Estimates, from a fitted model

"Pd5Ir","ML-estimated bulk modulus","213 gigapascals"
"Mn0.24Zn0.76S","ML-estimated bulk modulus","61 gigapascals"
"K0.7Na2.3I0.98Se0.05","ML-estimated bulk modulus","21.6 gigapascals"
"Nb3AlC","ML-estimated bulk modulus","183 gigapascals"